Machine-learning estimates, not calculations

surrogate r2SCAN+rVV10 gives a rhombohedral NaBiO₃(0001)/cubic CuBr(110) stack a work of interfacial separation of 0.2 J/m².

surrogate r2SCAN+rVV10 gives a hcp Tl(10-11)/hexagonal Nb₃Se₄(10-10) stack a work of interfacial separation of 1 J/m².

surrogate r2SCAN+rVV10 gives a rhombohedral GeTe(11-20)/orthorhombic Sr₂SnS₄(010) stack a work of interfacial separation of 0.5 J/m².

surrogate r2SCAN+rVV10 gives Fm-3m Co(100) on Pnma Ni2Si(001) a work of interfacial separation of 4.4 J/m².